Formula & Space group & Case & Method & Surface formation energy [J m⁻²] \\
\hline
Rh2AuAl & #127 & (210) surface & ML-r2SCAN & 1.89 \\
Y3InS6 & Cmc21 & (221) surface & ML-r2SCAN+rVV10 & 0.76 \\
Ba4SrBiRuO9 & #174 & (10-10) surface & ML-r2SCAN & 0.74 \\
Sc3GaO6 & #54 & (010) surface & ML-r2SCAN & 1.45 \\